The following values are all machine-learning estimates of the named functional's results, rather than calculations or measurements. Some random noise has been added.

Turning to a nearest-neighbor Cr<sub>Ti</sub>–La<sub>Ti</sub> pair in anatase (TiO<sub>2</sub>), the ML-estimated HSE06 binding energy (positive if they attract) (between neutral defects) amounts to 1.41 eV.
Our ML-estimated HSE06 estimate of the binding energy (positive if they attract) (between neutral defects) for Bi on F's site next to W on Ca's site in CaF2 (Fm-3m) is 6.0 eV.
The value we adopt for the ML-estimated HSE06 binding energy (positive if they attract) (between neutral defects) of the Sc-Au pair (Sc_Ce–Auᵢ) in ceria (CeO₂) is 1.3 eV.
In the ML-estimated HSE06 description of the Pd-Fe pair (Pd(i)–Fe(Al)) in rhombohedral lanthanum aluminum oxide, the Eb (positive if bound) for neutral pair from neutral constituents is about 1.08 eV.
Note that the ML-estimated HSE06 pairing energy for neutral defects (energy cost of separating the pair) for As on Se's site next to interstitial vanadium in 2H-WSe2 (P63/mmc) is about 1.8 eV.
ML-estimated HSE06 binding energy (positive if they attract) (between neutral defects) for the As–Ti complex (As_Ge–Ti_Ge) in rutile GeO₂: 1.1 eV.
According to ML-estimated HSE06, the association energy for neutral pair from neutral constituents (positive = bound) for a F–Zn defect pair (F_O–Zn_Al) in rhombohedral perovskite LaAlO3 equals 4.8 eV.
The ML-estimated HSE06 binding energy E$_{b}$ for neutral pair from neutral constituents (positive if bound) for a vacancy of Ga next to interstitial Na in wurtzite GaN (P63mc) is 6.13 eV.
For the complex formed by a Nb interstitial defect and a W interstitial defect in α-quartz GeO2 (P3121), the binding energy Eb for neutral pair from neutral constituents (isolated defects minus complex) at the ML-estimated HSE06 level of theory is 0.7 eV.
The short answer is that the ML-estimated HSE06 E_bind for neutral pair from neutral constituents (> 0 is attractive) for interstitial B next to interstitial H in cubic Y2O3 (Ia-3) is 2.4 eV.
In ML-estimated HSE06, the association energy (positive = bound) for neutral pair from neutral constituents associated with Ge_Ti-Co_Ti in tetragonal SrTiO3 is -0.1 eV.
Question: For substitutional cobalt on the aluminum site next to substitutional cadmium on the aluminum site (CoAl–CdAl) in theta-aluminum(III) oxide, what is the complex binding energy for neutral pair from neutral constituents (positive means attraction) in ML-estimated HSE06? Answer: about 1.0 eV.
Based on ML-estimated HSE06, the pairing energy for neutral defects (energy cost of separating the pair) for a pair made of a fluorine interstitial and a ruthenium-for-gallium substitution in CuAu-I ordered In$_{0.5}$Ga$_{0.5}$As (an ordered alloy) is estimated at 1.43 eV.
The value we adopt for the ML-estimated HSE06 complex binding energy (energy released on pairing) for neutral pair from neutral constituents of substitutional Se on the O site complexed with substitutional Ba on the Zr site in O4 Si1 Zr1 (I41/amd, tetragonal) is about 1.6 eV.
